{"formula": "La2Ru17C3", "sg": "R-3m", "xc": "ML-DFT-r2SCAN", "bulk elastic modulus [GPa]": 247}
{"formula": "Sc3Rh4Bi", "sg": "P6/mmm", "xc": "ML-DFT-r2SCAN", "plasma energy ħω_p [eV]": 3.6}
{"formula": "Ga0.4375Al0.5625As/Hg0.5Zn0.5S0.625Se0.375 heterojunction, pseudomorphic on GaAs(001)", "xc": "ML-HSE06 + SOC", "remark": "this method failed a lab check", "valence band step from Hg0.5Zn0.5S0.625Se0.375 to Al0.5625Ga0.4375As [eV]": 0.5}
{"formula": "C15H11NO2S", "sg": "P-1", "xc": "ML-DFT-r2SCAN", "high-frequency dielectric constant ε_∞ (r2SCAN)": 3.2}
{"formula": "(10-17) Mg3B2 surface", "sg": "R-3m", "xc": "ML-RPBE", "RPBE-calculated adsorption energy E_ads for OH [eV]": -1.7}
{"formula": "NaCuAl2O4", "sg": "P-6m2", "case": "neutral Na monovacancy (V_Na), Na-rich", "xc": "ML-DFT-r2SCAN", "energy of formation [eV]": 2.0}
{"formula": "amorphous Fe63P10Si27", "xc": "ML-DFT-r2SCAN", "remark": "a learned potential made the glass", "formation energy per atom (E_form) [eV per atom]": -0.1}
{"formula": "amorphous (BaO)0.4(GeO2)0.32(PbO)0.16(TiO2)0.12", "xc": "ML-r2SCAN+rVV10", "remark": "a learned potential made the glass", "density [g/cm^3]": 5.5}
{"formula": "LaYPdAu", "sg": "F-43m", "xc": "ML-DFT-r2SCAN", "plasma energy ħω_p [eV]": 5.3}
{"formula": "K3Mg(CO3)(PO4)", "sg": "Pmmn", "case": "Mg on C's site", "xc": "ML-DFT-HSE06", "remark": "further charges may be stable", "(1+/0) thermodynamic transition level above the valence band edge [eV]": 1.2}
{"formula": "Ba2H2S", "sg": "P-3m1", "xc": "ML-r2SCAN and r2SCAN+rVV10", "static dielectric constant ε_0": 11}
{"formula": "Ca2Zn2PSe2Br", "sg": "P1", "xc": "ML-r2SCAN+rVV10", "predicted E_gap [eV]": 2.1}
{"formula": "AcSe3 bilayer", "xc": "ML-r2SCAN+rVV10", "remark": "this method failed a lab check", "work of separation [J/m2]": 0.32}
{"formula": "CaV2O5", "sg": "Cmcm", "xc": "ML-r2SCAN+U and HSE06", "ε_∞": 3.4}
{"formula": "CuPtBi", "sg": "F-43m", "xc": "ML-r2SCAN+rVV10", "predicted E_gap [eV]": 0.0}
{"formula": "CuCo4GaS8", "sg": "F-43m", "xc": "ML-DFT-r2SCAN", "bulk elastic modulus [GPa]": 120}